Machine-learning estimates, not calculations

At the ML-HSE06 level, a nearest-neighbor pair of a C_i interstitial and Se on the O site in rutile TiO2 shows a pair binding energy at total charge 0 of 0.18 eV.
At the ML-estimated HSE06 level, the first-neighbour pair formed by substitutional Sn on the Sc site and Zr at a site normally held by Sc in bixbyite Sc2O3 shows a binding energy at E_F = mid-gap of -0.19 eV.
At the ML-estimated HSE06 level, Zn on Al's site next to interstitial O in wurtzite AlN shows a neutral-state association energy of 0.65 eV.
At the surrogate HSE06 level, a nearest-neighbor pair of a vacancy on the oxygen site and scandium replacing a tin atom in tetragonal rutile SnO2 shows a binding energy with pair and constituents neutral of 2.49 eV.
According to ML-estimated HSE06, an extra Li atom between lattice sites in the first coordination shell of Si occupying one Ge site in rutile GeO2 has a binding energy (positive if they attract) (between neutral defects) of 0.08 eV.
According to estimated HSE06, a nearest-neighbor pair of Nb substituting for Hf and F substituting for O in monoclinic HfO2 has a neutral binding energy of 1.45 eV.
According to surrogate HSE06, Ti in place of one Ce atom paired with interstitial Cu in cubic CeO2 has an energy lowering upon pairing, Ti_Ce(+1) + Cu_i(+2) → Ti_Ce–Cu_i(+3) of 0.84 eV.
According to ML-estimated HSE06, a complex of sulfur replacing a silicon atom and substitutional zinc on the germanium sublattice in zinc-blende SiGe (an ordered alloy) has a binding energy of the pair in charge state 0 of 1.89 eV.